formula	symmetry	theory	remark	current spin polarization [%]
Y4Fe2InAg4	C2/m	ML-r2SCAN meta-GGA	-	31
SrCu2P4	Fddd	ML-r2SCAN meta-GGA	-	10
CeInCd	P-62m	ML-r2SCAN meta-GGA	-	-18
HoCr6Ge6	Amm2	ML-r2SCAN meta-GGA	4f moments left out	2
Ni3Se4	C2/m	ML-r2SCAN meta-GGA	-	38
NdFe5Si3	P4/mmm	ML-r2SCAN meta-GGA	4f moments left out	58
Rb4NaNi3F12	Im-3m	ML-r2SCAN meta-GGA	-	100
HfTaZrCo	P63/mcm	ML-r2SCAN meta-GGA	-	2
Mn3SiMo4	Cmmm	ML-r2SCAN meta-GGA	-	-5
TiAlNi6	P-6m2	ML-r2SCAN meta-GGA	-	4
V4Fe5Mo2P3Ru10	C2	ML-r2SCAN meta-GGA	-	-14
Ni6AuAs2	Immm	ML-r2SCAN meta-GGA	-	19
La8Ir3AsTe4	R-3m	ML-r2SCAN+rVV10	-	-2
Sc4MnAl3Ga3Sn	Amm2	ML-r2SCAN meta-GGA	-	-1
Ba2Ir3Au	R-3m	ML-r2SCAN+rVV10	-	14
Ni5PtZn2	Cmmm	ML-r2SCAN meta-GGA	-	31